Within ML-r2SCAN, LiCoSbO4 (Imma) is found to have an incompressibility of 117 GPa.